# Learned estimates of DFT results for real and hypothetical materials

Ti12ON2 (P312), (11-22) surface by ML-r2SCAN meta-GGA => E_vac − E_F 3.76 eV
monoclinic Pb2Ag5O6 (P2/m, monoclinic) by ML-HSE06 hybrid DFT => estimated band gap 0.00 eV
Sr3TeZn (P21/m) by ML-r2SCAN meta-GGA => plasma frequency 1.89 eV
amorphous Al51Zr36Hf13 oxynitride with 8% N by ML-r²SCAN with HSE06's shift (remark: a learned potential made the glass; this method failed a lab check) => estimated band gap energy by the Tauc method 4.56 eV
orthorhombic Ga4RhPd3 (Cmc21, orthorhombic) by ML-r2SCAN meta-GGA => electron-phonon resistivity at 300 K 23.9 μΩ-cm
a-In-W-Ga-O (cation ratio In:W:Ga = 65:32:3) by ML-r²SCAN with HSE06's shift (remark: a learned potential made the glass; this method failed a lab check) => estimated band gap energy by the Tauc method 3.63 eV
monoclinic C6H6BrClKNO3S (P21/c, monoclinic) by ML-r²SCAN+rVV10 => ΔH_f -0.45 eV/atom
monoclinic VInCuO5 (P21/c, monoclinic) by ML-r²SCAN+U => estimated band gap 2.05 eV